# ML estimates for possibly hypothetical materials

Within ML-DFT-r2SCAN, the (211) surface plane of Sr2Ta2O7 (strontium pyrotantalate) (Fd-3m) is found to have an ionisation energy of 4.7 eV.